These calculated values have been blurred a little, so none is exact.

With the approximate PBE0 functional, the binding energy Eb (energy released on pairing) for (La_Zr–Si_Hf)^{0} from La_Zr^{-1} + Si_Hf^{+1} for Si_Hf-La_Zr in ordered Hf0.5Zr0.5O2 (Pc, monoclinic, alloy with ordered site occupancy) works out to about 0.92 eV.
Approximate r2SCAN meta-GGA | Si_Al-Cl_O in alpha-alumina | E(d = 3.43 Å) − E(nearest pair) for q = +2 (lowest found) | about 0.05 eV
The approximate r2SCAN meta-GGA data give the 3D migration barrier for migration of the C_Ge–V_Ge pair in germanium (q=0) (remark: The final single points moved r2SCAN's barrier by -0.16 eV, so it depends on the k-points, or on which electronic state a run finds; At the lowest form or the saddle a carrier is only weakly bound, and spreads over much of the supercell) as about 1.5 eV.
Within approximate r2SCAN meta-GGA, the trap level Et − Ev (0/-1) for Li_Al-Be_Al in aluminum nitride comes to about 0.89 eV.
With approximate r2SCAN+rVV10 with HSE06 band edges, the Ev(YN) - Ev(Sr3SiO) for the YN(100)/Sr3SiO(100) heterojunction is -1.91 eV.
If approximate r2SCAN (VASP, relaxed, spin orbit: False) is used for substitutional Sn on Si site 11 (7 Ti and 2 Si neighbors) in the film of the amorphous Ti0.50Si0.50/Si contact (sample 17), the resulting electron Schottky barrier shift ΔφBn is about 0.0 eV.
Modelling C diffusing interstitially in aluminum arsenide (q=-2) with approximate HSE06 hybrid DFT, one finds that the 3D migration barrier is 0.8 eV.
In approximate HSE06 hybrid DFT, the dopant energy at the interface relative to that in bulk Si0.75Ge0.25 associated with the Si/Si0.75Ge0.25(001) heterostructure with Al replacing an interfacial Ge or Si atom (1.66×10¹⁴ atoms/cm²) (remark: the alloy is an ordered stand-in) is about 0.09 eV.
For Hf on Ge's site next to N on O's site in α-quartz GeO2 (P3121) (remark: the host may rearrange around Hf_Ge–N_O(+2); the host may rearrange around N_O(+2)), the approximate PBE0 binding energy Eb (energy released on pairing) for (Hf_Ge–N_O)^{+2} from Hf_Ge^{0} + N_O^{+2} is about 0.27 eV.
Using approximate r2SCAN+rVV10 with HSE06 band edges, we find that the Ec(WS2) - Ec(PtTe2) for a WS2/PtTe2 heterobilayer is 0.3 eV.
Turning to Sc in the Ag matrix (T = 550 K), the approximate r2SCAN meta-GGA grain boundary segregation free energy amounts to -0.04 eV.
